# Learned estimates of DFT results (not simulated directly)

crystal	symmetry	theory	work function [eV]
(011)-oriented SbAsPd₂ surface	Pmm2	ML-r2SCAN	4.74